Within ML-DFT-r2SCAN, Zn₆PdEu₂ in P6̄m2, hexagonal is found to have a plasma frequency of 3.7 eV. The (001) surface of CsLaP2S6 in P21/c (from the bulk band edges) was studied in ML-DFT-r2SCAN, where its ionization potential equals 5.6 eV. Bi₆In₂CaBa₃S₁₆ in Cmcm, orthorhombic (evaluated at temperature T = 300 K) was studied in ML-r²SCAN+rVV10, where its isotopically pure lattice thermal conductivity equals 1.0 W/(m K). Mg_Cu in GaCuTeSe in Cc, monoclinic (at the chemical potential limit most favorable to the defect) was studied in ML-r²SCAN+rVV10 with HSE06 band edges (remark: further charges may be stable), where its formation energy with Fermi level in mid gap equals 0.8 eV. CuTbSb₂ (101) in P4/nmm, tetragonal was studied in ML-DFT-r2SCAN, where its surface energy equals 0.8 J/m2. Within an ML model of a dielectric-dependent hybrid with spin–orbit coupling, the interface of PbHfO₃ with PbHf₀.₂₅Ti₀.₇₅O₃, coherently strained to (001)-oriented BaTiO₃ (remark: this method failed a lab check) is found to have an electron barrier from the first layer into the second of -0.4 eV. Os₃Al on an a-HfSiO₄ substrate was studied in ML-DFT-r2SCAN (remark: a learned potential made the glass), where its unrelaxed work of separation equals 1.4 J/m². Within ML-DFT-HSE06, VRhInO₆ in Pmmn, orthorhombic is found to have a predicted band gap of 1.1 eV.